crystal, space group, system, theory, remark, result
Ca₂CuP(100) surface, Amm2, -, ML-r²SCAN, -, surface energy γ 0.69 J/m2
titanium orthosilicate, F4̄3m, Mn incorporated on the Ti sublattice, ML-r2SCAN with HSE06 band edges, further charges may be stable, (-/0) charge transition level above the VBM 3.53 eV
PdCrO₄, C2/c, "neutral O vacancy, in the oxygen-rich limit", ML-r²SCAN, -, formation enthalpy 2.90 eV
Mg3Rh20Si6, Fm-3m, (110) surface, ML-RPBE, -, DFT-RPBE CO adsorption energy -1.94 eV